These calculated values have been blurred a little, so none is exact

formula  space group  system  theory  remark  result
monoclinic HfO2  -  Ba_Hf-V_O complex  approximate HSE06  -  binding energy of the complex formed via Ba_Hf(-2) + v_O(0) → Ba_Hf–v_O(-2) 0.93 eV
4H-SiC  -  complex of B replacing a Si atom and Be on the Si site  approximate HSE06  -  pair binding energy at total charge -1 0.73 eV
monoclinic ZrO2  P21/c  complex of C on the O site and a Ge atom occupying a Zr site  approximate HSE06  -  E_B (neutral) 1.82 eV
silicon  -  one S atom in place of a host Si atom directly beside a single Si interstitial  approximate HSE06  S_Si–Si_i(0) has rearranged away from the named sites  binding energy of the complex formed via S_Si(0) + Si_i(0) → S_Si–Si_i(0) 4.14 eV
α-Al2O3  -  nearest-neighbor pair of fluorine in place of one oxygen atom and substitutional chlorine on the oxygen sublattice  approximate HSE06  the host may rearrange around Cl_O(-1)  energy gain upon Cl_O(-1) + F_O(-1) → Cl_O–F_O(-2) 1.67 eV
Hf0.5Zr0.5O2 in hafnia's polar orthorhombic form, with Hf and Zr in alternate (001) planes  -  Al at a Zr site beside Al substituting for Hf  approximate HSE06  the host may rearrange around Al_Hf–Al_Zr(0)  E_B (neutral) 1.63 eV
wurtzite GaN  -  nearest-neighbour pair of an interstitial Ga atom and one In atom in place of a host Ga atom  approximate HSE06  the host may rearrange around In_Ga–Ga_i(-1)  binding energy of the complex formed via In_Ga(0) + Ga_i(+1) + 2 e⁻ → In_Ga–Ga_i(-1) 0.45 eV
w-AlN  -  Sc on the Al site beside an O_N substitution  approximate HSE06  -  binding energy of the complex formed via O_N(+1) + Sc_Al(0) → O_N–Sc_Al(+1) 0.51 eV
beta-Ga2O3  C2/m  Ca_Ga-Zn_Ga pair  approximate HSE06  -  pair binding energy (Ca_Ga(0) + Zn_Ga(0) → Ca_Ga–Zn_Ga(0)) 0.68 eV